Machine-learning estimates for real and hypothetical materials:

[ML-r²SCAN] TaNb₆Ga(111) (Pm3̄): work function = 3.74 eV
[ML-r²SCAN+rVV10] Rb₂CdBr₃Cl (P6̄): bulk modulus = 19.4 GPa
[ML-r²SCAN+rVV10] La6Sc5Sb10P (I4/mmm): predicted band gap = 0.00 eV
[ML-PBEsol] Cr₃CoN (Pm3̄m): bulk modulus = 281 GPa
[ML-r²SCAN] Ag₃Al deposited on amorphous ZrO₂ (remark: a learned potential made the glass): unrelaxed work of separation = 1.16 J/m²
[ML-r²SCAN] Zr₃CoN (Cmcm): plasma frequency = 2.45 eV
[ML-r²SCAN] LaZn deposited on amorphous ZrO₂ (remark: a learned potential made the glass): unrelaxed work of separation = 3.42 J/m²
[an ML model of a learned potential] Si0.63Ti0.31Sc0.06O1.97 glass: density = 2.65 g/cm³
[ML-HSE06 + spin-orbit coupling] MgS₁₋ₓTeₓ (x = 0.5)–AlAs heterointerface grown on InAs(001) (remark: this method failed a lab check): electron barrier from the first layer into the second = -0.64 eV
[ML-r²SCAN, from the Fermi surface] Hf₂TeO (P4/mmm): mean plasma frequency = 3.95 eV
[ML-r²SCAN] Mo₂OS₃ (Cm): mean electron effective mass = 1.08 electron masses
[ML-r²SCAN+rVV10] LaBiO₂Br₂ (P4mm) (remark: without LO-TO splitting): highest zone-center phonon frequency = 467 cm⁻¹
[ML-r²SCAN+rVV10] HgCdS₂ (Pnma): shear modulus = 13.7 GPa
[ML-HSE06 + spin-orbit coupling] InₓAl₁₋ₓN (x = 0.1875)–AlₓGa₁₋ₓN (x = 0.1875) heterointerface grown on GaN(0001) (remark: this method failed a lab check): electron barrier from the first layer into the second = -0.11 eV
[ML-HSE06 + spin-orbit coupling] AlAs₁₋ₓSbₓ (x = 0.625)–Cd₀.₄₃₇₅Mg₀.₅₆₂₅S₀.₃₇₅Se₀.₆₂₅ heterointerface grown on InAs₀.₃₇₅P₀.₆₂₅(001) (remark: this method failed a lab check): electron barrier from the first layer into the second = -0.61 eV
[ML-r²SCAN] Th₂N₂Se (P3̄m1): static dielectric constant = 21.0